Throughout this document, values are a machine-learned model's estimates of what the named functional would produce, not calculations or measurements. Some random noise has been added.

Result for an interstitial S atom next to Fe substituting for Ge in SiGe, ML-HSE06 level, binding energy (neutral pair relative to its separate neutral parts, positive if bound): 1.1 eV.
The entry for Nb(110) on anti-rutile-type Ti2N(111) with Cl at a dose of 5.5e14 cm^-2 between them (remark: not checked against measurements) records the ML-r2SCAN separation energy per unit area (after relaxation, impurity kept on the side that minimizes the energy) as 0.16 J/m2.
The complex binding energy (sum of the two neutral formation energies minus that of the neutral pair) that ML-HSE06 assigns to an interstitial Co atom immediately neighbouring interstitial vanadium in Si (Fd-3m) is about 1.4 eV.
The ML-HSE06 prediction for the binding energy (separated minus paired, all defects neutral) of a vacancy on the Ge sublattice and Se occupying one Ge site in adjacent positions in the SiGe lattice is 2.5 eV.
With the ML-HSE06 functional, the binding energy (energy released when two neutral defects form a neutral pair) for the nearest-neighbour configuration of vanadium on the Al sublattice and the Y_Al substitutional defect in θ-Al2O3 works out to about 0.9 eV.
